crystal & space group & case & method & E$_f$ [eV] \\
\hline
Al3 Hf3 Sc1 & I4$_1$32 & neutral Al monovacancy, Al-rich limit & ML-DFT (r2SCAN) & 2.67 \\
Cs1 Sb1 Te2 & P-1 & neutral Cs monovacancy, Cs-rich limit & ML-r2SCAN+rVV10 & 3.39 \\
Ge1 O1 Pt1 Sc4 & Cmcm & neutral O monovacancy, O-rich limit & ML-DFT (r2SCAN) & 6.56 \\
Al2Ni15Ru3 & Amm2 & neutral Ru vacancy, Ru-rich & ML-DFT (r2SCAN) & 1.02 \\
Mn8 Ni2 Pt5 Zn5 & P4$_2$/mcm & neutral Mn monovacancy, Mn-rich limit & ML-DFT (r2SCAN) & 1.17 \\
Ga3Zn2Sb3O14 & R-3m & neutral O vacancy, O-rich & ML-r2SCAN+U & 3.40 \\
Al4 As4 Cd1 Te1 & R3m & neutral Al monovacancy, Al-rich limit & ML-DFT (r2SCAN) & 3.44 \\
Cd1 Ge1 S3 Zn1 & I-4 & neutral S monovacancy, S-rich limit & ML-DFT (r2SCAN) & 2.74 \\
MnHfMoO7 & P-3 & neutral O vacancy, O-rich & ML-DFT (r2SCAN) & 3.18 \\
Ac2Au2Pb & P4/mbm & neutral Pb vacancy, Pb-rich & ML-DFT (r2SCAN) & 1.62 \\
Cd1 N2 Si1 & Pna2$_1$ & neutral N monovacancy, N-rich limit & ML-DFT (r2SCAN) & 3.98 \\
C5 Ga3 In2 Ti4 V4 Yb3 & R3 & neutral C monovacancy, C-rich limit & ML-DFT (r2SCAN) & 2.73 \\